Estimated by a model fitted to DFT

GaSb (111)A [F-43m] on top of InAs (111)A [F-43m] by ML-predicted r2SCAN+rVV10 => work of separation 1.54 J/m²
SmRh (111) [Pm-3m] on top of In6WO12 (0001) [R-3] by ML-predicted r2SCAN+rVV10 (remark: this method failed a lab check: work of separation) => work of separation 2.5 J/m²
TiH2 (112) [I4/mmm] on top of SnO2 (110) [P42/mnm] by ML-predicted r2SCAN+rVV10 (remark: this method failed a lab check: work of separation) => work of separation 2.33 J/m²
NbIr3 (100) [Pm-3m] on top of ZnS (110) [F-43m] by ML-predicted r2SCAN+rVV10 (remark: this method failed a lab check: work of separation) => work of separation 2.34 J/m²
HfS2 (0001) [P-3m1] on top of PbF2 (111) [Fm-3m] by ML-predicted r2SCAN+rVV10 => work of separation 0.28 J/m²
Ta2AlC (0001) [P63/mmc] on top of RuAs2 (010) [Pnnm] by ML-predicted r2SCAN+rVV10 (remark: this method failed a lab check: work of separation) => work of separation 4.37 J/m²
BaNbO3 (100) [Pm-3m] on top of Al (110) [Fm-3m] by ML-predicted r2SCAN+rVV10 => work of separation 1.4 J/m²
Sn (110) [I41/amd] on top of Co2B (110) [I4/mcm] by ML-predicted r2SCAN+rVV10 => work of separation 3.63 J/m²
SrMg (100) [Pm-3m] on top of PbZrO3 (001) [Pbam] by ML-predicted r2SCAN+rVV10 (remark: this method failed a lab check: work of separation) => work of separation 2.05 J/m²
film of Ba (110) on Li3PO4 (010) by ML-predicted r2SCAN+rVV10 (remark: this method failed a lab check: a work of adhesion's change between two substrates) => work of separation 0.48 J/m²
I4/mcm TlInTe2(100) on F-43m InAs(111)A by ML-predicted r2SCAN+rVV10 => work of separation 0.67 J/m²
MgO2H2 (0001) [P-3m1] on top of HfZrO4 (001) [P-1] [baddeleyite (001)] by ML-predicted r2SCAN+rVV10 => work of separation 0.67 J/m²